Machine-learning estimates, not calculations

formula  symmetry  case  theory  remark  result
monoclinic HfO2  -  complex formed by Fe in an interstitial position and vanadium in an interstitial position  estimated DFT-HSE06  -  binding energy (positive if they attract) (Fe_i(0) + vanadium_i(+1) → Fe_i–vanadium_i(+1)) 0.61 eV
zinc-blende GaP  -  mobile interstitial Ru with charge +2  ML-predicted r2SCAN  -  migration barrier 1.38 eV
rhombohedral LaAlO3  R-3c  In on Al's site next to a vacancy of Al  surrogate HSE06  -  binding energy when E_F lies at the conduction band's bottom 0.05 eV
wurtzite GaN  -  nearest-neighbor pair of an Y_Ga substitution and an As atom occupying a N site  ML-HSE06  shallow levels aren't counted  ε(+4/+2) above the valence band maximum 0.02 eV
wurtzite AlN  P63mc  Ca occupying one Al site and one As atom in place of a host N atom side by side  ML-estimated HSE06  -  binding energy (positive if they attract) (As_N(+1) + Ca_Al(0) → As_N–Ca_Al(+1)) 1.4 eV
SiC  F-43m  mobile interstitial As [0], 3C  ML-r2SCAN  -  kinetic barrier to long-range diffusion 1.66 eV
low quartz (SiO2)  -  B at a site normally held by Si adjacent to P at a site normally held by O  surrogate HSE06  -  binding energy of the pair in charge state -2 -0.76 eV
diamond  -  Be_i defect adjacent to Ag on the C sublattice  ML-estimated HSE06  -  binding energy associated with Ag_C(-1) + Be_i(+1) → Ag_C–Be_i(0) 3.47 eV
ZnS  F-43m  migration of interstitial platinum, zinc-blende, charge +2  estimated r2SCAN  -  diffusion barrier 0.93 eV
silicon  -  Be(i) in charge state 0  ML-r2SCAN  -  migration barrier 0.73 eV
BN  F-43m  copper atom at an interstitial site next to interstitial copper  surrogate HSE06  -  Fermi-level-dependent binding energy at mid-gap -0.25 eV
wurtzite ZnO  P63mc  Y_Zn-C_i pair  surrogate HSE06  -  neutral binding energy 0.28 eV